{"compound": "monoclinic Fe3CsP3O8F6", "space_group": "C2/c, #15", "method": "ML-r2SCAN", "formation energy [eV/atom]": -2.47}